Machine-learning estimates, not calculations

surrogate r2SCAN+rVV10 predicts that α-Ta(100) on a hexagonal hafnium(0001) substrate has a work of interfacial separation of 4.05 J/m².
surrogate r2SCAN+rVV10 predicts that orthorhombic BaAg<sub>2</sub>(011) on a kagome CoSn(0001) substrate has a work of interfacial separation of 1.84 J/m².
surrogate r2SCAN+rVV10 gives cubic SrHg(100) on a β-ZrMo<sub>2</sub>O<sub>8</sub>(001) substrate (remark: this method failed a lab check: work of separation) a work of interfacial separation of 2.53 J/m².
surrogate r2SCAN+rVV10 predicts that hexagonal LaGa<sub>2</sub>(0001) on a cubic aluminum antimonide (111)A substrate (remark: this method failed a lab check: work of separation) has a work of interfacial separation of 2.19 J/m².
surrogate r2SCAN+rVV10 gives hexagonal chromium aluminum carbide (10-10) on a hexagonal hafnium diboride (0001) substrate a work of interfacial separation of 3.39 J/m².
surrogate r2SCAN+rVV10 gives R-3c Ti2O3(0001) on P42/mnm CoGa3(111) a work of interfacial separation of 2.24 J/m².
surrogate r2SCAN+rVV10 predicts that tetragonal titanium diantimonide (101) on a tetragonal tin(101) substrate has a work of interfacial separation of 1.22 J/m².
surrogate r2SCAN+rVV10 gives platinum(111)/Sc-terminated scandium diboride (11−21) (remark: this method has passed no lab check, and failed one on pairs that react) a work of separation (WoS) of 4.11 J/m².
surrogate r2SCAN+rVV10 gives hexagonal palladium monotelluride (0001) on a hexagonal Sc<sub>5</sub>Ge<sub>3</sub>(0001) substrate a work of interfacial separation of 3.69 J/m².
surrogate r2SCAN+rVV10 gives α-W(100) on a rhombohedral PdCoO<sub>2</sub>(01-15) substrate a work of interfacial separation of 4.53 J/m².
surrogate r2SCAN+rVV10 predicts that R-3c Ni3C(01-12) on P63/mmc MnSb(10-11) has a work of interfacial separation of 3.08 J/m².
surrogate r2SCAN+rVV10 gives α-Pt<sub>2</sub>Si(101) on a hexagonal cobalt(10-10) substrate a work of interfacial separation of 3.36 J/m².
surrogate r2SCAN+rVV10 gives Cmcm Y3Ge4(001) on P6/mmm YSi2(11-20) a work of interfacial separation of 1.71 J/m².
surrogate r2SCAN+rVV10 predicts that Pm-3m LuMg(111) on P6/mmm AlB2(0001) has a work of interfacial separation of 3.81 J/m².
surrogate r2SCAN+rVV10 gives Pm-3m ThTe(110) on P3221 SiO2(10-10) (remark: this method failed a lab check: work of separation) a work of interfacial separation of 2.8 J/m².
surrogate r2SCAN+rVV10 gives L10 NbIr(101) on a tetragonal tin(100) substrate a work of interfacial separation of 2.79 J/m².
surrogate r2SCAN+rVV10 predicts that orthorhombic copper germanide (100) on an orthorhombic CaAg(010) substrate has a work of interfacial separation of 1.76 J/m².
surrogate r2SCAN+rVV10 predicts that hexagonal Nb<sub>5</sub>N<sub>6</sub>(0001) on a cubic lanthanum dihydride (111) substrate has a work of interfacial separation of 1.4 J/m².
surrogate r2SCAN+rVV10 gives hexagonal titanium diboride (10-12) on a tetragonal SrGa<sub>4</sub>(112) substrate a work of interfacial separation of 2.58 J/m².
surrogate r2SCAN+rVV10 gives F-43m CdTe(100) on P63/mmc MoTe2(0001) a work of interfacial separation of 0.25 J/m².
surrogate r2SCAN+rVV10 gives L21 Co<sub>2</sub>MnSn(111) on an orthorhombic thorium disulfide (001) substrate (remark: this method failed a lab check: work of separation) a work of interfacial separation of 2.54 J/m².
surrogate r2SCAN+rVV10 gives L21 Co<sub>2</sub>FeAl(110) on a tetragonal neodymium oxytelluride (103) substrate (remark: this method failed a lab check: work of separation) a work of interfacial separation of 1.63 J/m².
surrogate r2SCAN+rVV10 predicts that C49 zirconium disilicide (001) on a trigonal tin disulfide (0001) substrate (remark: this method failed a lab check: work of separation) has a work of interfacial separation of 1.56 J/m².
surrogate r2SCAN+rVV10 predicts that tetragonal Nb<sub>5</sub>Se<sub>4</sub>(110) on a 1T-PdTe<sub>2</sub>(0001) substrate has a work of interfacial separation of 0.73 J/m².
surrogate r2SCAN+rVV10 gives Pm-3m LaPb3(100) on P4/nmm CaHCl(001) (remark: this method failed a lab check: work of separation) a work of interfacial separation of 0.25 J/m².
surrogate r2SCAN+rVV10 predicts that fcc cobalt(111) on a rhombohedral SrNiF<sub>6</sub>(11-20) substrate (remark: this method failed a lab check: work of separation) has a work of interfacial separation of 2.11 J/m².
surrogate r2SCAN+rVV10 predicts that tetragonal Sr<sub>4</sub>P<sub>2</sub>O(101) on a rhombohedral gallium oxide (10-11) substrate has a work of interfacial separation of 1.76 J/m².
surrogate r2SCAN+rVV10 predicts that antiperovskite Sr<sub>3</sub>BiN(110) on a cubic silicon(110) substrate has a work of interfacial separation of 1.36 J/m².
surrogate r2SCAN+rVV10 predicts that P-31m Ta2N(11-2-1) on Pnma LaGaO3(110) (remark: this method failed a lab check: work of separation) has a work of interfacial separation of 2.17 J/m².
surrogate r2SCAN+rVV10 gives monoclinic ScAl<sub>3</sub>N<sub>4</sub>(010) [wurtzite (11-20)] on a rhombohedral ZnPdF<sub>6</sub>(01-12) substrate a work of interfacial separation of 3.97 J/m².
surrogate r2SCAN+rVV10 gives I4/mmm SrO2(001) on Pnma LaBO3(101) a work of interfacial separation of 0.62 J/m².
surrogate r2SCAN+rVV10 predicts that tetragonal tungsten disilicide (001) on a tetragonal Ir<sub>3</sub>Si(001) substrate has a work of interfacial separation of 5.21 J/m².